# Learned estimates of DFT results for possibly hypothetical materials (not simulated directly)

According to ML-DFT (r2SCAN), ordered Mo0.2W0.8C (R-3m) has a shear elastic modulus of 249 GPa.
According to ML-DFT (r2SCAN), the (001) facet of NaNi33Zn24Ga3Ge3 (Cmm2) has a CO adsorption energy (r2SCAN) of -1.77 eV.
At the ML-DFT (r2SCAN) level, Cu2CoSnTe4 (P-1) shows an estimated band gap of 0.00 eV.
According to ML-PBEsol+U, Co3(AsO4)2 (Cm) (remark: without LO-TO splitting) has an ω_max(Γ) of 842 cm^-1.